Estimates from a network trained on simulations (not calculations).

Q: What does ML-r2SCAN+rVV10 give for MgAl2O4(001) with a CuZn(110) overlayer?
A: The spacing is 2.59 Å.